Approximate values from a learned model for possibly hypothetical materials (not calculations)

| Crystal | Space group | System | Functional | Remark | Result |
|---|---|---|---|---|---|
| ordered In0.5Al0.5Sb | I-42d, no. 122 | gold-for-aluminum substitution, at the allowed chemical potentials that minimize its formation energy | ML-r2SCAN+rVV10 with HSE06 band edges | further charges may be stable | formation energy with Fermi level in mid gap 1.32 eV |
| BaW2TeO9 | P21, no. 4 | fluorine-for-oxygen substitution | ML-HSE06 | further charges may be stable | transition level above valence band (+1/0) 3.68 eV |
| NaSbO3–PbZrO3 heterointerface on a (001) SrSnO3 substrate | - | - | an ML model of a dielectric-dependent hybrid + spin-orbit coupling | this method failed a lab check | hole barrier from the first layer into the second -1.35 eV |
| ZnInGaO4 (indium gallium zinc oxide) | R3m, no. 160 | tin-for-indium substitution, at the allowed chemical potentials that minimize its formation energy | ML-r2SCAN with HSE06 band edges | further charges may be stable | formation energy with Fermi level in mid gap -1.30 eV |
| Ba3Hg2Sb3PbO11 | Amm2, no. 38 | - | ML-r²SCAN | without LO-TO splitting | highest zone-center phonon frequency 699 cm⁻¹ |
| LaMgAgAs2 | P3m1, no. 156 | nitrogen-for-arsenic substitution | ML-r2SCAN with HSE06 band edges | further charges may be stable | transition level above valence band (0/-1) 1.20 eV |
| chalcopyrite magnesium germanium arsenide | - | magnesium vacancy (v_Mg) diffusion, ion charge: 2, path: the easiest | ML-HSE06 on a learned potential's paths | - | migration barrier 0.68 eV |
| NaAuTeS3 | P4/mmm, no. 123 | sodium vacancy defect, at the allowed chemical potentials that minimize its formation energy | ML-r2SCAN+rVV10 with HSE06 band edges | further charges may be stable | formation energy with Fermi level in mid gap 0.66 eV |
| SrIn2Se4 | Fddd | Ni on In's site | ML-HSE06 | further charges may be stable | transition level above valence band (+1/0) 0.01 eV |
| Au4WO5 | I-4 | Au migration by the interstitial mechanism, charge: 1, path: the easiest | ML-HSE06 on a learned potential's paths | - | migration barrier 0.38 eV |
| Li4Ge3 | C2/m, no. 12 | - | ML-r²SCAN | - | predicted band gap 0.00 eV |
| a-Si0.52Ta0.43Sc0.05O1.512N0.452 | - | - | an ML model of a learned potential | - | density 4.80 g/cm³ |